Surrogate-model predictions

formula  space group  case  functional  remark  result
baddeleyite-type HfO$_{2}$  -  substitutional boron impurity at the hafnium site paired with a substitutional lanthanum impurity at the hafnium site (BHf–LaHf)  estimated HSE06  shallow levels aren't counted  (+1/0) CTL below the CBM 5.14 eV
theta-Al2O3  C2/m  In on Al's site next to interstitial C  ML-HSE06  -  E$_{bind}$ for In$_\text{Al}^{0}$ + C$_\text{i}^{+3}$ ⇌ (In$_\text{Al}$-C$_\text{i}$)$^{+3}$ (positive means attraction) -0.01 eV